Rough figures, taken from calculations and perturbed at random

approximate HSE06 gives the scandium–lithium complex (Sc_{Mg}–Li_{Mg}) in rock-salt magnesium monoxide a binding energy (positive if they attract) (Fermi level at mid-gap) of 0.57 eV.

approximate HSE06 predicts that the fluorine–carbon complex (F_{i}–C_{Ga}) in hexagonal gallium mononitride (remark: C_Ga–F_i can rearrange into a lower defect; F_i can rearrange into a lower defect) has a binding energy (positive if they attract) (Fermi level at the conduction band's bottom) of 1.1 eV.